# Output of a DFT surrogate for materials that may not exist

PbC4N6 in Pnma (at 300 K) was studied in ML-r²SCAN, where its κ_lat equals 1.00 W/(m K).

Within ML-r²SCAN, Ca2Ir4SnGe3 in P-4m2 is found to have an average volume per atom of 18.6 Å³/atom.

RbZn2(BO3)Cl2 in P-3 was studied in ML-r²SCAN, where its αe equals 14.9 Å³ per formula unit.

Within ML-r²SCAN, SrAs5 in P21 is found to have a density-of-states mass of conduction electrons of 0.93 m₀.